About these data: all values are estimated by a machine-learned model of the named method and are neither calculated nor measured. Some random noise has been added.

With the ML-predicted DFT-HSE06 functional, the interstitial binding energy (relative to the existing neutral cluster and a distant neutral interstitial, positive if bound) for interstitial boron trapped by a cluster of two Bi substituted next to a vacancy in diamond cubic Si (Fd-3m) works out to about 5.15 eV.
[ML-predicted DFT-HSE06] The binding energy (positive if they attract) (between neutral defects) for W on Si's site next to interstitial N in diamond cubic Si (Fd-3m) is 2.4 eV.
Next is a cluster of three In and one Zn substituted next to a vacancy in diamond-cubic Ge (Fd3̄m, no. 227), where ML-predicted DFT-HSE06 puts the total binding energy (neutral cluster relative to all its separate neutral parts, positive if bound) at 4.2 eV.
Using ML-predicted DFT-r2SCAN, we find that the bulk-to-interface segregation energy for an extra zirconium atom between lattice sites in the interfacial region of ZrPt$_{3}$/SiGe (110) (remark: an idealized interface) is -2.1 eV.
The entry for the In (101)/Ti-ended Ti$_{5}$Si$_{3}$ (0001) junction incorporating 9.1 oxygen atoms per square nanometre (remark: not checked against measurements) records the ML-predicted DFT-r2SCAN relaxed separation work (lower of the values for leaving the impurity on the film or on the substrate) as about 0.62 J m-2.
According to ML-predicted DFT-r2SCAN, the best-site segregation energy (interface minus semiconductor interior) for substitutional sulfur at the Si (110) face beneath a layer of IrSi (remark: an idealized interface) equals about -2.3 eV.
Q: What is the ML-predicted DFT-HSE06 binding energy (positive if they attract) (between neutral defects) for the Na_Si–Al_Si complex in zinc blende Si₀.₅Ge₀.₅ (ordered arrangement of the alloy atoms)? A: 0.64 eV.
In this work, the segregation energy (dopant energy at the best interface site minus that inside the semiconductor) for the iron interstitial sitting between the V (bcc) film and the SiGe (001) surface (remark: an idealized interface) at the ML-predicted DFT-r2SCAN level is -1.9 eV.
ML-predicted DFT-HSE06 | the vacancy-centred As3AlV cluster in germanium | total binding energy (neutral cluster relative to all its separate neutral parts, positive if bound) | 4.8 eV
The best-site segregation energy (interface minus semiconductor interior) obtained with ML-predicted DFT-r2SCAN for the boron-on-Si substitution at the junction of Nb$_{3}$Pt (relaxed from COD 1538015) and Si (001) (remark: an idealized interface) is about -0.84 eV.
The predicted binding energy (positive if they attract) (between neutral defects) for the Pd(Al)-Cr(Al) complex in theta-Al₂O₃, using ML-predicted DFT-HSE06, is about 1.0 eV.
